Estimated by a model fitted to DFT

Formula & Space group & Case & Functional & Remark & Result \\
\hline
polar orthorhombic HfO2 & - & Mn on Hf's site next to a vacancy of Hf & ML-estimated HSE06 & - & stabilization energy of the pair in Mn_Hf(-3) + v_Hf(-4) → Mn_Hf–v_Hf(-7) -1.49 eV \\
diamond (C) & - & nearest-neighbor pair of a Ni_i interstitial and a V_C vacancy & ML-estimated HSE06 & - & binding energy of the complex formed via v_C(-1) + Ni_i(+1) → v_C–Ni_i(0) 6.51 eV \\
rhombohedral LiTaO3 & - & +1 state of the interstitial As atom & ML-predicted HSE06 & - & activation energy for migration 0.99 eV \\
zinc-blende InP & F-43m & Ga on P's site next to a vacancy of P & ML-estimated HSE06 & - & binding energy for Ga_P(+1) + v_P(+1) → Ga_P–v_P(+2) 0.53 eV \\
fluorite CaF2 & - & 1NN complex of Si occupying one Ca site with the F vacancy & ML-predicted HSE06 & - & complex binding energy, Si_Ca(-2) + v_F(-1) → Si_Ca–v_F(-3) 1.21 eV \\
2H-WSe2 & P63/mmc & one Sr atom in place of a host W atom as a nearest neighbour of Cl on the Se sublattice & ML-estimated HSE06 & - & binding energy for all-neutral constituents 2.26 eV \\
antiferrodistortive SrTiO3 & - & chlorine interstitial beside magnesium at a titanium site & ML-predicted HSE06 & - & binding energy (positive if they attract) (between neutral defects) 1.28 eV \\
YF3 & - & interstitial Ge atoms [+2], orthorhombic & ML-predicted r2SCAN & - & hopping barrier for long-range diffusion 1.38 eV \\
wurtzite AlN & - & first-neighbour pair formed by substitutional Sn on the Al site and a single As atom replacing N & surrogate HSE06 & shallow levels aren't counted & +4/+3 level, VBM-referenced 0.04 eV \\
GaAs & - & interstitial W atoms with charge +1, zinc-blende & ML-estimated HSE06 & - & migration barrier 1.29 eV \\
bixbyite Sc2O3 & - & N on the O site beside Be at a Sc site & ML-estimated HSE06 & - & binding energy (positive if they attract) (between neutral defects) 2.09 eV \\
hexagonal La2O3 & - & first-neighbour pair formed by Cd substituting for La and the B-on-La substitution & ML-HSE06 & - & binding energy (attraction positive) for B_La(+1) + Cd_La(-1) → B_La–Cd_La(0) 0.54 eV \\
wurtzite GaN & - & Ag on Ga's site next to Sc on Ga's site & surrogate HSE06 & shallow levels aren't counted & -1/-2 thermodynamic level (from VBM) 1.59 eV \\
zinc-blende BAs & - & first-neighbour pair formed by an extra Fe atom between lattice sites and one H atom in an interstitial position & ML-HSE06 & shallow levels aren't counted & energy of the +1/0 transition above the valence band top 1.04 eV \\
Hf0.5Zr0.5O2 in hafnia's polar orthorhombic form, with Hf and Zr in alternate (001) planes & - & Fe_Zr-Ta_Zr complex & ML-estimated HSE06 & - & binding energy (positive if they attract) (Fe_Zr(-3) + Ta_Zr(-1) → Fe_Zr–Ta_Zr(-4)) -0.11 eV \\
zinc-blende CdTe & F-43m & nearest-neighbour pair of the Ti_Cd substitutional defect and one Ge atom in place of a host Cd atom & ML-predicted HSE06 & shallow levels aren't counted & thermodynamic +2/0 level above the valence band 0.87 eV \\